# Learned estimates of DFT results (not simulated directly)

| Compound | Symmetry | System | Functional | Remark | Energy of formation for net charge -1 with the electron chemical potential at the VBM [eV] |
|---|---|---|---|---|---|
| Ga2Se3 | Cc | interstitial H, in the growth that favours it most | ML-r2SCAN with HSE06 band edges | further charges may be stable | 3.11 |
| Nb2Ir2GaSb | I-42d | Al(Sb) defect, in the growth that favours it most | ML-r2SCAN with HSE06 band edges | further charges may be stable | 1.24 |
| NaAsTeO5 | Pbam | As(i) defect, in the growth that favours it most | ML-r2SCAN with HSE06 band edges | further charges may be stable | 7.05 |
| Suzuki phase Na6CdCl8 | - | N(Cl) defect, in the growth that favours it most | ML-r2SCAN with HSE06 band edges | further charges may be stable | 6.46 |
| Na3PS4 | Pmn21 | Ce on Na's site, in the growth that favours it most | ML-r2SCAN with HSE06 band edges | further charges may be stable | 6.42 |
| As2S3 | C2/m | Va(As) defect, in the growth that favours it most | ML-r2SCAN+rVV10 with HSE06 band edges | further charges may be stable | 1.69 |
| RbCeAuSe3 | Cmcm | C(Rb) defect, in the growth that favours it most | ML-r2SCAN with HSE06 band edges | further charges may be stable | 4.61 |
| Ge3Hf7O20 | Cmmm | Y(Hf) defect, in the growth that favours it most | ML-r2SCAN with HSE06 band edges | further charges may be stable | 2.91 |
| YBiSe3 | P2_1/m | Nd(Y) defect, in the growth that favours it most | ML-r2SCAN+rVV10 with HSE06 band edges | further charges may be stable | 2.29 |
| Li3TaO4 | C2/c | Mn(Li) defect, in the growth that favours it most | ML-r2SCAN with HSE06 band edges | further charges may be stable | 6.95 |
| stannite Cu2BeSnS4 | - | Al(Sn) defect, in the growth that favours it most | ML-r2SCAN with HSE06 band edges | further charges may be stable | 0.87 |
| (H3O)HSO4 | P2_12_12_1 | Va(O) defect, in the growth that favours it most | ML-r2SCAN with HSE06 band edges | further charges may be stable | 7.07 |